Surrogate-model predictions

ML-HSE predicts that the (O_i–Al_Hf) defect complex in o-hafnium dioxide (Pca2_1) has a binding energy (Fermi level at the host's own trapped hole's level, positive = bound) of 1.05 eV.
ML-predicted HSE predicts that Hf on Ga's site next to a vacancy of Ga in wurtzite GaN (P63mc) has a binding energy (Hf_Ga¹⁺ + V_Ga⁰ ⇌ (Hf_Ga–V_Ga)¹⁺, positive = bound) of 0.41 eV.